Surrogate-model predictions

compound & functional & remark & work of separation [J/m²] \\
\hline
rhombohedral PtCoO₂(0001)/hexagonal ScB₂(112̄0) junction & ML-estimated r2SCAN+rVV10 & - & 6.3 \\
TeO₂(101)/Ga(010) interface & ML-estimated r2SCAN+rVV10 & this method failed a lab check: a work of adhesion's change between two substrates & 0.6 \\
Hf-terminated HfB₂(0001)/Ir(111) interface & ML-estimated r2SCAN+rVV10 & this method has passed no lab check, and failed one on pairs that react & 6.2 \\
hexagonal Nb₄AlC₃(0001)/cubic MgSe(100) junction & ML-estimated r2SCAN+rVV10 & this method failed a lab check: work of separation & 1.8 \\